Machine-learning estimates, not calculations

{"formula": "film of TaSi₂ (101̄0) on BaCu₂Se₂ (001)", "xc": "estimated r²SCAN+rVV10", "remark": "this method failed a lab check: work of separation", "work of separation W_sep [J m⁻²]": 2.4}
{"formula": "film of YPd₃ (111) on FeNi₃ (111)", "xc": "estimated r²SCAN+rVV10", "work of separation W_sep [J m⁻²]": 3.4}
{"formula": "Ibam V6Si5(011) on P-421c Pd4Se(110)", "xc": "estimated r²SCAN+rVV10", "work of separation W_sep [J m⁻²]": 4.04}
{"formula": "Fm-3m ThSe(100) on Pnma SrCaGe(001)", "xc": "estimated r²SCAN+rVV10", "remark": "this method failed a lab check: work of separation", "work of separation W_sep [J m⁻²]": 0.7}
{"formula": "fluorite-structured NiSi₂ (111) with a Ni (001) overlayer", "xc": "estimated r²SCAN+rVV10", "remark": "this method has passed no lab check, and failed one on pairs that react", "work of separation W_sep [J m⁻²]": 4.11}
{"formula": "rutile-structured SnO₂ (101) with a Co (0001) overlayer", "xc": "estimated r²SCAN+rVV10", "remark": "this method failed a lab check: a work of adhesion's change between two substrates", "work of separation W_sep [J m⁻²]": 2.33}
{"formula": "film of Ag₂GeS₃ (100) on t-ZrO₂ (101)", "xc": "estimated r²SCAN+rVV10", "work of separation W_sep [J m⁻²]": 0.4}
{"formula": "Fd-3m LaNi2(100) on Fm-3m LaN(100)", "xc": "estimated r²SCAN+rVV10", "remark": "this method failed a lab check: work of separation", "work of separation W_sep [J m⁻²]": 1.96}
{"formula": "film of W₂C (101) on Ba₂ZrO₄ (110)", "xc": "estimated r²SCAN+rVV10", "remark": "this method failed a lab check: work of separation", "work of separation W_sep [J m⁻²]": 2.18}
{"formula": "film of Pd₃Sn (111) on Cr₂AlC (0001)", "xc": "estimated r²SCAN+rVV10", "work of separation W_sep [J m⁻²]": 4.29}
{"formula": "F-43m InP(110) on Fm-3m CoO(100)", "xc": "estimated r²SCAN+rVV10", "work of separation W_sep [J m⁻²]": 0.63}
{"formula": "film of LiGa (111) on Bi₂O₂Se (101)", "xc": "estimated r²SCAN+rVV10", "remark": "this method failed a lab check: work of separation", "work of separation W_sep [J m⁻²]": 1.28}